# Properties predicted by machine learning for materials that may not exist (not calculations)

Crystal & Symmetry & System & Functional & Remark & Result \\
\hline
film of A15 Nb$_3$Au(110) on orthorhombic Rb$_2$Se$_3$(110) & - & - & ML-r²SCAN+rVV10 & this method failed a lab check & W$_{sep}$ 2.74 J/m2 \\
amorphous As$_{13}$Ge$_8$Te$_{59}$Se$_{20}$ & - & - & ML-r²SCAN+rVV10 & a learned potential made the glass & energy of formation 0.05 eV atom⁻¹ \\
Ga(010)–Ca-terminated orthorhombic perovskite-type CaTiO$_3$(010) interface & - & - & ML-r²SCAN+rVV10 with HSE06 band edges & - & Schottky barrier to the conduction band 0.67 eV \\
cubic KBr(100)/B1 NaI(100) interface & - & - & ML-r²SCAN+rVV10 with HSE06 band edges & - & valence band step from NaI to KBr -0.96 eV \\
calcium vanadate fluorapatite (Ca$_5$V$_3$O$_{12}$F) & - & vacant oxygen site ($\mathrm{Va_{O}}$) & ML-HSE & further charges may be stable & (+/0) CTL above the VBM 4.39 eV \\
SrO on top of Si & - & - & ML-r²SCAN with hybrid band edges & a learned potential made the glass; this method failed a lab check & ΔE$_c$ (barrier for electrons) 0.71 eV \\
orthorhombic Hf$_2$Ge$_3$Si (100) & No. 51 & - & ML-r²SCAN & - & surface formation energy 1.30 J/m2 \\
rhombohedral Sc$_3$ZrRu$_4$ & No. 166 & - & ML-PBEsol with spin–orbit coupling & - & room-temperature resistivity 6.9 μΩ·cm \\